In place of calculations or measurements, all entries below give a machine-learned model's estimate of what the named method would yield. Some random noise has been added.

For the interfacial segregation energy for Zn at an interstitial site at an interface site in the IrSi (MnP type)/Si(110) stack (remark: an idealized interface), the surrogate r2SCAN value is about -2.0 eV.
The surrogate r2SCAN interfacial segregation energy (energy at the preferred interface site, taking the semiconductor interior as zero) for the Cr interstitial at the interface between TiPdGe and SiGe(001) (remark: an idealized interface) is -2.3 eV.
The entry for an interface between amorphous In0.9P0.1O1.6 and Si(001) containing interstitial Zn (remark: an idealized interface; a learned potential made the glass) records the surrogate r2SCAN segregation energy (best interface site versus semiconductor bulk, negative values favour pile-up) as -2.1 eV.
The entry for Ti at an interstitial site at the plane of contact between BaGe and Si(001) (remark: an idealized interface) records the surrogate r2SCAN dopant segregation energy (best interface site relative to the semiconductor interior, negative if the interface is preferred) as -0.34 eV.
Here the energy of segregation (dopant at the optimal interface site minus dopant in the semiconductor) for an extra Cl atom between lattice sites sitting between the LaC2 (relaxed from COD 4124622) film and the Si(001) surface (remark: an idealized interface) is given by surrogate r2SCAN as -5.46 eV.
The predicted interface segregation energy for a substitutional Be atom at the interface between Pt (fcc) and Si(111) (remark: an idealized interface), using surrogate r2SCAN, is -2.2 eV.
At the surrogate r2SCAN level, the segregation energy (negative when the best interface site is more stable than a site inside the semiconductor) for the LaGe (relaxed from COD 7222537)/Ge(110) heterointerface hosting a single Zn atom replacing Ge (remark: an idealized interface) is -1.2 eV.
For a system consisting of In at a site normally held by Si at the interface between VPt2 (relaxed from COD 1538092) and Si(110) (remark: an idealized interface), the surrogate r2SCAN minimum segregation energy (interface minus semiconductor interior, at the most favourable site) is -1.4 eV.
Based on surrogate r2SCAN, the interfacial dopant segregation energy for the Te_Si substitutional defect located at the SiGe(001)/amorphous Dy0.9Si0.1O1.55 boundary (remark: an idealized interface; a learned potential made the glass) is estimated at -0.65 eV.
For C substituting for Si in the interfacial region of HfGe (FeB type)/Si(110) (remark: an idealized interface), the bulk-to-interface segregation energy expected from surrogate r2SCAN is -1.19 eV.
What does surrogate r2SCAN give for the interfacial segregation energy of an interstitial W atom at the junction of Hf2Ni and Ge(001) (remark: an idealized interface)? about -3.13 eV.
